Neural-network predictions for known or invented materials (not calculations):

With ML-r2SCAN+U, we obtain for monoclinic Ag₂Cu₃Cl₈ in C2/m a ΔEf of -0.73 eV atom⁻¹.